# A fitted model's guesses for known or invented materials (not simulated directly)

Calculations on triclinic Cs2Ti4H3F21 (space group P-1) with ML-r2SCAN shifted to the HSE06 gap yield an onset of direct absorption at 1 per μm of 6.85 eV.
Calculations on cubic RbSbPb2I7Br (space group Pa-3) with ML-r2SCAN+rVV10 shifted to the HSE06 gap yield an onset of direct absorption at 1 per μm of 2.37 eV.
With ML-r2SCAN shifted to the HSE06 gap+SOC, we obtain for tetragonal Cs2CdI4 (space group I-4) an onset of direct absorption at 1 per μm of 3.65 eV.
With ML-r2SCAN+rVV10 shifted to the HSE06 gap, we obtain for orthorhombic Sc2Se2BrCl (space group Pmm2) an onset of direct absorption at 1 per μm of 2.76 eV.
Calculations on Cu2ZnO2(SO4) (space group P-1) with ML-r2SCAN shifted to the HSE06 gap yield an onset of direct absorption at 1 per μm of 3.70 eV.
Calculations on monoclinic Zn9Ga4Te11 (space group Pm) with ML-r2SCAN+rVV10 shifted to the HSE06 gap yield an onset of direct absorption at 1 per μm of 1.43 eV.
Calculations on triclinic C10H11IO2 (space group P-1) with ML-r2SCAN+rVV10 shifted to the HSE06 gap yield an onset of direct absorption at 1 per μm of 4.45 eV.
With ML-r2SCAN shifted to the HSE06 gap+SOC, we obtain for Bi2(SeO4)3 (space group C2/c) an onset of direct absorption at 1 per μm of 4.54 eV.
Calculations on orthorhombic Ti2Tl3TeO3F11 (space group Imma) with ML-r2SCAN shifted to the HSE06 gap yield an onset of direct absorption at 1 per μm of 4.58 eV.
Calculations on triclinic RbLiPb2Cl6 (space group P1) with ML-r2SCAN+rVV10 shifted to the HSE06 gap yield an onset of direct absorption at 1 per μm of 4.23 eV.
Calculations on TlBi(CrO4)2 (space group R-3) with ML-r2SCAN shifted to the HSE06 gap+SOC yield an onset of direct absorption at 1 per μm of 2.89 eV.
With ML-r2SCAN shifted to the HSE06 gap, we obtain for orthorhombic Li2MgSnS4 (space group Pmn21) an onset of direct absorption at 1 per μm of 3.60 eV.
Calculations on triclinic Hg13H9ClO3 (space group P-1) with ML-r2SCAN+rVV10 shifted to the HSE06 gap yield an onset of direct absorption at 1 per μm of 1.87 eV.
Calculations on monoclinic Ca5GeP2 (space group C2/c) with ML-r2SCAN+rVV10 shifted to the HSE06 gap yield an onset of direct absorption at 1 per μm of 1.03 eV.
With ML-r2SCAN+rVV10 shifted to the HSE06 gap, we obtain for hexagonal RbScCdS3 (space group P63mc) an onset of direct absorption at 1 per μm of 3.31 eV.
Calculations on C4H14BaN2O7 (space group P-1) with ML-r2SCAN+rVV10 shifted to the HSE06 gap yield an onset of direct absorption at 1 per μm of 6.44 eV.
Calculations on AgBS2 (space group Cm) with ML-r2SCAN+rVV10 shifted to the HSE06 gap yield an onset of direct absorption at 1 per μm of 2.79 eV.
With ML-r2SCAN+U+rVV10 shifted to the HSE06 gap, we obtain for monoclinic Rb2LiCrI6 (space group C2/m) an onset of direct absorption at 1 per μm of 2.11 eV.
Calculations on BaZnAs2O7 (space group Ama2) with ML-r2SCAN shifted to the HSE06 gap yield an onset of direct absorption at 1 per μm of 5.44 eV.
Calculations on Ac3BiO4Se3 (space group Amm2) with ML-r2SCAN shifted to the HSE06 gap+SOC yield an onset of direct absorption at 1 per μm of 1.97 eV.
With ML-r2SCAN shifted to the HSE06 gap, we obtain for tetragonal BaCaF4 (space group I41/a) an onset of direct absorption at 1 per μm of 9.15 eV.
With ML-r2SCAN shifted to the HSE06 gap, we obtain for triclinic MgAl2SeTe3 (space group P1) an onset of direct absorption at 1 per μm of 3.13 eV.
Calculations on tetragonal BaMgAg2S2F2 (space group P4mm) with ML-r2SCAN shifted to the HSE06 gap yield an onset of direct absorption at 1 per μm of 2.48 eV.
With ML-r2SCAN shifted to the HSE06 gap, we obtain for HgMo4S8 (space group Cmc21) an onset of direct absorption at 1 per μm of 1.68 eV.
With ML-r2SCAN+rVV10 shifted to the HSE06 gap, we obtain for hexagonal Rb2HgSrP2 (space group P-6m2) an onset of direct absorption at 1 per μm of 0.87 eV.
With ML-r2SCAN+U+rVV10 shifted to the HSE06 gap, we obtain for hexagonal Rb3Fe2Br9 (space group P63/mmc) an onset of direct absorption at 1 per μm of 2.48 eV.
Calculations on (SeH4)2Pa(SeH3)Cl5 (space group Pnma) with ML-r2SCAN+U+rVV10 shifted to the HSE06 gap yield an onset of direct absorption at 1 per μm of 4.22 eV.
With ML-r2SCAN+U shifted to the HSE06 gap, we obtain for double perovskite La2CoTiO6 an onset of direct absorption at 1 per μm of 4.06 eV.
Calculations on triclinic Y3LaO6 (space group P-1) with ML-r2SCAN shifted to the HSE06 gap yield an onset of direct absorption at 1 per μm of 5.83 eV.
With ML-r2SCAN shifted to the HSE06 gap, we obtain for monoclinic CuInSbO5 (space group C2/c) an onset of direct absorption at 1 per μm of 3.24 eV.
Calculations on Sc2Ga6Te5Se19 (space group Pc) with ML-r2SCAN+rVV10 shifted to the HSE06 gap yield an onset of direct absorption at 1 per μm of 1.68 eV.
Calculations on monoclinic Ca7Mg7CoO15 (space group P21) with ML-r2SCAN shifted to the HSE06 gap yield an onset of direct absorption at 1 per μm of 5.21 eV.